## Zn8Sb2Ru4Rh3 (Cmmm)
ML-r²SCAN results
lightness in the CIE L*a*b* color space: 75.8

## TaAl5Si5Rh3W2 (Imm2)
ML-r²SCAN results
lightness in the CIE L*a*b* color space: 73.9

## NiPd2Au (P4/mmm)
ML-r²SCAN results
lightness in the CIE L*a*b* color space: 84.5

## TmIn4Pd2RhAu2 (Pm)
ML-r²SCAN results
lightness in the CIE L*a*b* color space: 80.4

## EuCaSi4N7 (P63mc)
ML-r²SCAN results
lightness in the CIE L*a*b* color space: 42.6

## titanium aluminum germanide (Ti6Al2Ge) (Fm-3m)
ML-r²SCAN results
lightness in the CIE L*a*b* color space: 77.3

## La10Al2Zn3As20Pd15 (P4/mmm)
ML-r²SCAN results
lightness in the CIE L*a*b* color space: 73.0

## Ce-Ru-Ga compound Ce7Ru2Ga2 (Imm2)
ML-r²SCAN results
lightness in the CIE L*a*b* color space: 80.6

## Cs2Ga3Ge5Se2S (P1)
ML-r2SCAN+rVV10 results
lightness in the CIE L*a*b* color space: 64.3

## Ca-Cu-Au compound Ca2CuAu7 (P-4m2)
ML-r²SCAN results
lightness in the CIE L*a*b* color space: 76.6

## La-V-Rh compound LaV2Rh2 (I4/mmm)
ML-r²SCAN results
lightness in the CIE L*a*b* color space: 78.6

## Cu-Ag compound Cu4Ag (Pmmn)
ML-r²SCAN results
lightness in the CIE L*a*b* color space: 86.4